# Estimates from a network trained on simulations (not simulated directly)

When amorphous La60Ga40 oxynitride with 26% N is calculated with ML-r2SCAN meta-GGA (remark: a learned potential made the glass), the energy of formation (E$_{form}$) is -2.5 eV/atom.
We ran ML-r2SCAN+D3 on amorphous Si36Sb18Ge9Se27S10 (remark: a learned potential made the glass) and found that its energy of formation (E$_{form}$) is -0.1 eV/atom.
We ran ML-r2SCAN+D3 on amorphous Ge24S76 (remark: a learned potential made the glass) and found that its energy of formation (E$_{form}$) is -0.2 eV/atom.
We ran ML-r2SCAN meta-GGA on amorphous La60Al33Si7 oxide (remark: a learned potential made the glass) and found that its energy of formation (E$_{form}$) is -3.4 eV/atom.
We ran ML-r2SCAN+D3 on glassy Se-As-Si-Te (28 at.% As, 21 at.% Si and 21 at.% Te, balance Se) (remark: a learned potential made the glass) and found that its energy of formation (E$_{form}$) is -0.1 eV/atom.
When amorphous Ge19S8Sb6Se67 is calculated with ML-r2SCAN+D3 (remark: a learned potential made the glass), the energy of formation (E$_{form}$) is -0.1 eV/atom.
We ran ML-r2SCAN meta-GGA on amorphous Sr37Hf32Te31 oxynitride with 37% N (remark: a learned potential made the glass) and found that its energy of formation (E$_{form}$) is -2.0 eV/atom.
We ran ML-r2SCAN meta-GGA on glassy silicon aluminum titanium oxide (Si$_{0.46}$Al$_{0.43}$Ti$_{0.11}$O$_{1.785}$) (remark: a learned potential made the glass) and found that its energy of formation (E$_{form}$) is -3.0 eV/atom.
We ran ML-r2SCAN meta-GGA on glassy tantalum strontium silicon oxide (Ta$_{0.75}$Sr$_{0.13}$Si$_{0.12}$O$_{2.245}$) (remark: a learned potential made the glass) and found that its energy of formation (E$_{form}$) is -3.0 eV/atom.
When amorphous Si71Al29 oxide is calculated with ML-r2SCAN meta-GGA (remark: a learned potential made the glass), the energy of formation (E$_{form}$) is -2.9 eV/atom.
When glassy Si-Sc-O (cation ratio Si:Sc = 97:3) is calculated with ML-r2SCAN meta-GGA (remark: a learned potential made the glass), the energy of formation (E$_{form}$) is -2.9 eV/atom.
When glassy silicon magnesium lanthanum oxide (Si$_{0.71}$Mg$_{0.23}$La$_{0.06}$O$_{1.74}$) is calculated with ML-r2SCAN meta-GGA (remark: a learned potential made the glass), the energy of formation (E$_{form}$) is -3.0 eV/atom.
We ran ML-r2SCAN meta-GGA on glassy SiLaMgON (32.9 at.% Si, 3 at.% La, 1.1 at.% Mg, 46.7 at.% O and 16.4 at.% N) (remark: a learned potential made the glass) and found that its energy of formation (E$_{form}$) is -2.4 eV/atom.
We ran ML-r2SCAN+D3 on glassy Se-Te-Sb-Ge (32 at.% Te, 26 at.% Sb and 3 at.% Ge, balance Se) (remark: a learned potential made the glass) and found that its energy of formation (E$_{form}$) is -0.1 eV/atom.
We ran ML-r2SCAN+D3 on glassy Se-As-Ge (14 at.% As and 5 at.% Ge, balance Se) (remark: a learned potential made the glass) and found that its energy of formation (E$_{form}$) is 0.0 eV/atom.
When glassy silicon aluminum lanthanum oxide (Si$_{0.44}$Al$_{0.28}$La$_{0.28}$O$_{1.72}$) is calculated with ML-r2SCAN meta-GGA (remark: a learned potential made the glass), the energy of formation (E$_{form}$) is -3.2 eV/atom.
When glassy LaScMgON (27.7 at.% La, 12.7 at.% Sc, 5 at.% Mg, 32.8 at.% O and 21.9 at.% N) is calculated with ML-r2SCAN meta-GGA (remark: a learned potential made the glass), the energy of formation (E$_{form}$) is -2.4 eV/atom.
When glassy silicon lanthanum oxide (Si$_{0.5}$La$_{0.5}$O$_{1.75}$) is calculated with ML-r2SCAN meta-GGA (remark: a learned potential made the glass), the energy of formation (E$_{form}$) is -3.4 eV/atom.
When amorphous Mg41Si33Al26 oxide is calculated with ML-r2SCAN meta-GGA (remark: a learned potential made the glass), the energy of formation (E$_{form}$) is -3.0 eV/atom.
We ran ML-r2SCAN+D3 on glassy Sb-Al-Ga (11 at.% Al and 11 at.% Ga, balance Sb) (remark: a learned potential made the glass) and found that its energy of formation (E$_{form}$) is -0.2 eV/atom.
When glassy As-Si-Sb-Ge (15 at.% Si, 12 at.% Sb and 12 at.% Ge, balance As) is calculated with ML-r2SCAN+D3 (remark: a learned potential made the glass), the energy of formation (E$_{form}$) is -0.1 eV/atom.
When glassy Ge-Te-Si-Sb (27 at.% Te, 12 at.% Si and 2 at.% Sb, balance Ge) is calculated with ML-r2SCAN+D3 (remark: a learned potential made the glass), the energy of formation (E$_{form}$) is 0.0 eV/atom.
We ran ML-r2SCAN meta-GGA on glassy SiYTaON (18.4 at.% Si, 16.9 at.% Y, 3.1 at.% Ta, 45.7 at.% O and 16 at.% N) (remark: a learned potential made the glass) and found that its energy of formation (E$_{form}$) is -2.8 eV/atom.
We ran ML-r2SCAN meta-GGA on amorphous Si63Ti22La15 oxide (remark: a learned potential made the glass) and found that its energy of formation (E$_{form}$) is -3.1 eV/atom.